Estimated by a model fitted to DFT

Q: What does ML-predicted r2SCAN+rVV10 give for a body-centered cubic W(110)/hexagonal Ti$_{2}$InN(10-10) junction?
A: The work of separation is 2.5 J/m².

Task: estimate the ML-predicted r2SCAN+rVV10 result for a B1 HoAs(100)/cubic TiN(100) junction.
Answer: work of separation 1.3 J/m²

Task: estimate the ML-predicted r2SCAN+rVV10 result for a rhombohedral Bi(01-12)/cubic LaMg(110) junction.
Answer: work of separation 1.7 J/m²

Q: What does ML-predicted r2SCAN+rVV10 give for R-3m As(0001) on I-42d CuGaSe2(110) (remark: this method failed a lab check: work of separation)?
A: The work of separation is 0.3 J/m².

Task: estimate the ML-predicted r2SCAN+rVV10 result for P63/mmc Hf(10-11) on R-3m Bi2GeTe4(0001) (remark: this method failed a lab check: work of separation).
Answer: work of separation 2.1 J/m²

Task: estimate the ML-predicted r2SCAN+rVV10 result for a tetragonal MoSi$_{2}$(001)/hexagonal Nb$_{5}$N$_{6}$(10-10) junction.
Answer: work of separation 3.2 J/m²

Q: What does ML-predicted r2SCAN+rVV10 give for a cubic VN(100)/tetragonal FePt(001) junction?
A: The work of separation is 3.4 J/m².

Task: estimate the ML-predicted r2SCAN+rVV10 result for a hexagonal close-packed Os(10-11)/cubic LiZn(111) junction.
Answer: work of separation 3.6 J/m²

Q: What does ML-predicted r2SCAN+rVV10 give for a tetragonal ZrAl$_{3}$(001)/face-centered cubic Pd(111) junction?
A: The work of separation is 4.8 J/m².

Q: What does ML-predicted r2SCAN+rVV10 give for a cubic TiN(100)/cubic HfO$_{2}$(111) junction (remark: this method failed a lab check: work of separation)?
A: The work of separation is 1.5 J/m².

Q: What does ML-predicted r2SCAN+rVV10 give for an orthorhombic CoGe$_{2}$(201)/hexagonal V$_{2}$AlC(0001) junction?
A: The work of separation is 4.3 J/m².

Task: estimate the ML-predicted r2SCAN+rVV10 result for a tetragonal Pt$_{3}$Ge(101)/orthorhombic PtF$_{4}$(010) junction (remark: this method failed a lab check: work of separation).
Answer: work of separation 1.5 J/m²

Task: estimate the ML-predicted r2SCAN+rVV10 result for a Fe2P-type Pd$_{2}$Si(11-21)/cubic ScPt$_{3}$(111) junction.
Answer: work of separation 3.5 J/m²

Task: estimate the ML-predicted r2SCAN+rVV10 result for a tetragonal Na$_{2}$HgO$_{2}$(001)/Nowotny–Juza LiZnN(110) junction.
Answer: work of separation 1.1 J/m²

Q: What does ML-predicted r2SCAN+rVV10 give for a tetragonal BaHfN$_{2}$(001)/rhombohedral double perovskite Ba$_{2}$BiSbO$_{6}$(10-14) junction?
A: The work of separation is 0.7 J/m².

Task: estimate the ML-predicted r2SCAN+rVV10 result for a delafossite PtCoO$_{2}$(0001)/cubic InP(111)B junction (remark: this method failed a lab check: work of separation).
Answer: work of separation 4 J/m²